# Values estimated by a neural network for real and hypothetical materials (not first-principles results)

ML-r2SCAN predicts that CNi (No. 129) has a vibrational free energy at 600 K of -26 meV/atom. ML-r²SCAN+U gives Sc$_3$Cr$_4$Ga$_3$Bi$_3$O$_{25}$ (No. 1) a vibrational free energy at 600 K of -46 meV/atom. ML-r²SCAN+U gives GaO(OH) (No. 62) a vibrational free energy at 600 K of 59 meV/atom. ML-r²SCAN+rVV10 predicts that PdTi$_2$O$_6$ (No. 2) has a vibrational free energy at 600 K of -20 meV/atom. ML-r2SCAN gives ThB$_4$O$_8$ (No. 15) a vibrational free energy at 600 K of 52 meV/atom. ML-r2SCAN gives YSiO$_2$N (No. 63) a vibrational free energy at 600 K of -8 meV/atom. ML-r2SCAN gives La$_6$Hf$_4$C$_9$N$_3$ (No. 7) a vibrational free energy at 600 K of -74 meV/atom. ML-r²SCAN+U gives Na3Mg9Mn4O16 (Pmn21) a vibrational free energy at 600 K of -32 meV/atom. ML-r2SCAN gives Hf$_2$GaN (No. 194) a vibrational free energy at 600 K of -121 meV/atom. ML-r²SCAN+rVV10 gives ordered Sr$_{1.5}$Ca$_{1.5}$BiSb$_{0.5}$As$_{0.5}$ (No. 166) a vibrational free energy at 600 K of -224 meV/atom. ML-r2SCAN predicts that NdRu4Ge12 (Im-3) has a vibrational free energy at 600 K of -153 meV/atom. ML-r2SCAN predicts that ThSc$_4$O$_8$ (No. 15) has a vibrational free energy at 600 K of -41 meV/atom. ML-r2SCAN predicts that Mg$_4$B$_6$O$_{12}$Se (No. 217) has a vibrational free energy at 600 K of 39 meV/atom. ML-r²SCAN+rVV10 gives C$_8$H$_7$N$_9$O$_8$ (No. 2) a vibrational free energy at 600 K of 96 meV/atom. ML-r²SCAN+rVV10 gives Si2(CN2)N2 (P21) a vibrational free energy at 600 K of 50 meV/atom. ML-r2SCAN predicts that KRu(SO4)2 (C2/m) has a vibrational free energy at 600 K of -18 meV/atom.